{"formula": "(10-2) CdF6K2Pb surface", "sg": "P21/c, #14", "case": "from the bulk band edges", "xc": "ML-DFT-r2SCAN", "ionization potential (IP) [eV]": 5.80}